Estimates, from a fitted model

The ML-estimated heat of formation of LaAu$_{11}$ is -0.29 eV/atom (room temperature).
The ML-estimated heat of formation of Cd4Sb2O (space group I4/mmm) is -0.42 eV/atom (room temperature).
The ML-estimated band gap of In$_7$C$_3$N$_3$ is 0.77 eV (room temperature).
The ML-estimated band gap of H6B6 is 6.64 eV (room temperature).
The ML-estimated bulk modulus of Ir$_{0.88}$Os$_{0.12}$ is 400 GPa (room temperature).
The ML-estimated band gap of KBe$_4$Al$_5$Se$_{12}$ is 3.29 eV (room temperature).
The ML-estimated C44 of Zr6CN9 is 69 GPa (room temperature).
The ML-estimated volume per atom of VCoBr$_3$C$_2$F$_5$ is 20.1 Å³ per atom (room temperature).
The ML-estimated highest Γ-point phonon frequency of NaAuN$_2$ is 1300 cm⁻¹ (room temperature).
The ML-estimated band gap of K2Cu2YS4 is 1.98 eV (room temperature).
The ML-estimated band gap of CsInO$_2$ is 3.60 eV (room temperature).
The ML-estimated volume per atom of NaNbAs2O8 is 14.29 Å³ per atom (room temperature).